Hf2Ti2Al3Co13 (space group F-43m)
functional: ML-DFT-r2SCAN
ħω_p: 2.59 eV

Pd3Au2Sn (space group Cmmm)
functional: ML-DFT-r2SCAN
ħω_p: 5.33 eV

SmCuSi (space group P4/nmm)
functional: ML-DFT-r2SCAN
ħω_p: 3.01 eV

Ti3VCo2 (space group P4/mmm)
functional: ML-DFT-r2SCAN
ħω_p: 3.16 eV

Ba4PdGe12 (space group Im-3m)
functional: ML-DFT-r2SCAN
ħω_p: 3.33 eV

Sr5Mg3ZnPd12Au6 (space group Pm)
functional: ML-DFT-r2SCAN
ħω_p: 3.58 eV

Au5OsSe12 (space group P-6)
functional: ML-r2SCAN+rVV10
ħω_p: 1.12 eV

MgZn2Ag3Au12 (space group R3)
functional: ML-DFT-r2SCAN
ħω_p: 6.18 eV

YThV2Ru2 (space group P-1)
functional: ML-DFT-r2SCAN
ħω_p: 2.41 eV

Ca6Sc4Ga5Sn9 (space group P-1)
functional: ML-DFT-r2SCAN
ħω_p: 2.18 eV

Ba2Co2SbTe4S5 (space group F-43m)
functional: ML-r2SCAN+rVV10
ħω_p: 1.53 eV

Ba4ZrNb9O18 (space group I4/mmm)
functional: ML-r2SCAN, from the Fermi surface
mean intraband plasma frequency: 2.52 eV

BaCaMg2Ag (space group Ibam)
functional: ML-DFT-r2SCAN
ħω_p: 3.32 eV

Pd3Te2 (space group R32)
functional: ML-r2SCAN+rVV10
ħω_p: 3.87 eV

Nb2In6GaCo3Rh5 (space group P6_3/mmc)
functional: ML-DFT-r2SCAN
ħω_p: 2.18 eV

V12Al3Ge (space group Pmmm)
functional: ML-DFT-r2SCAN
ħω_p: 2.20 eV